## Fm-3m VH2(110) on Cmm2 V2MoO8(010)
ML-r²SCAN+rVV10 with HSE06 band edges results
remark: this method failed a lab check
n-type barrier height: -0.12 eV

## a-Zr0.57Y0.25Hf0.18O1.184N0.461
ML-r²SCAN with HSE06's shift results
remark: a learned potential made the glass; this method failed a lab check
estimated Eg (Tauc): 3.50 eV